A fitted model's guesses for real and hypothetical materials

Calculations on GaNb deposited on a-HfSiO4, with 4.5 O/nm² at the interface with ML-DFT-r2SCAN (remark: a learned potential made the glass; this method failed a lab check) yield an effective work function of the metal on the dielectric of 4.8 eV.
Calculations on largely disordered CaSr on amorphous HfSiO4 with 4.5 O/nm² between them with ML-DFT-r2SCAN (remark: a learned potential made the glass; this method failed a lab check) yield an effective work function of the metal on the dielectric of 3.7 eV.
With ML-DFT-r2SCAN, we obtain for MoNi on amorphous HfO2 (remark: a learned potential made the glass; this method failed a lab check) an effective work function of the metal on the dielectric of 4.1 eV.
With ML-DFT-r2SCAN, we obtain for largely disordered LaRe deposited on a-Al2O3, with 2 O/nm² at the interface (remark: a learned potential made the glass; this method failed a lab check) an effective work function of the metal on the dielectric of 3.0 eV.
With ML-DFT-r2SCAN, we obtain for Y deposited on a-Al2O3 (remark: a learned potential made the glass; this method failed a lab check) an effective work function of the metal on the dielectric of 3.4 eV.
Calculations on Nb3W deposited on a-Al2O3 with ML-DFT-r2SCAN (remark: a learned potential made the glass; this method failed a lab check) yield an effective work function of the metal on the dielectric of 3.9 eV.
Calculations on V3Nb on amorphous HfO2 with ML-DFT-r2SCAN (remark: a learned potential made the glass; this method failed a lab check) yield an effective work function of the metal on the dielectric of 3.7 eV.
Calculations on largely disordered AlPt deposited on a-HfSiO4 with ML-DFT-r2SCAN (remark: a learned potential made the glass; this method failed a lab check) yield an effective work function of the metal on the dielectric of 4.3 eV.
Calculations on AlTi deposited on a-SiO2 with ML-DFT-r2SCAN (remark: a learned potential made the glass; this method failed a lab check) yield an effective work function of the metal on the dielectric of 4.0 eV.
With ML-DFT-r2SCAN, we obtain for crystalline MoOs deposited on a-Al2O3 (remark: a learned potential made the glass; this method failed a lab check) an effective work function of the metal on the dielectric of 4.6 eV.
Calculations on crystalline MoTa deposited on a-ZrO2 with ML-DFT-r2SCAN (remark: a learned potential made the glass; this method failed a lab check) yield an effective work function of the metal on the dielectric of 3.8 eV.
Calculations on Mo3Co deposited on a-Al2O3 with ML-DFT-r2SCAN (remark: a learned potential made the glass; this method failed a lab check) yield an effective work function of the metal on the dielectric of 4.0 eV.